Learned estimates of DFT results

| Crystal | Space group | Functional | Bulk modulus K [GPa] |
|---|---|---|---|
| PbPd₃O₅ | P2₁, no. 4 | ML-DFT-r2SCAN | 137 |
| CuB11N12O54 | P1 | ML-r2SCAN+rVV10 | 20.9 |
| CuMnIrO₆ | P3̄1c, no. 163 | ML-DFT-r2SCAN | 159 |
| Li₂Y₂O₅ | C2/m, no. 12 | ML-DFT-r2SCAN | 110 |
| Cu₃Mg₄GeV₁₆O₄₈ | C2, no. 5 | ML-DFT-r2SCAN | 63 |
| Ca₄Mg₄Ru₃H₂₂ | P4̄3m, no. 215 | ML-DFT-r2SCAN | 67 |
| Zr₆Al₇Pt₂Rh₄ | Amm2, no. 38 | ML-DFT-r2SCAN | 160 |
| C₁₆H₁₈N₂O₉ | P1, no. 1 | ML-r2SCAN+rVV10 | 16.5 |
| NiPt₇Si₈ | Pm, no. 6 | ML-DFT-r2SCAN | 190 |
| MgB2O4 | I41/acd | ML-DFT-r2SCAN | 152 |
| Sr3(PO4)2 | R-3m | ML-DFT-r2SCAN | 99 |
| Zr₆Mo₇C₅ | Cm, no. 8 | ML-DFT-r2SCAN | 208 |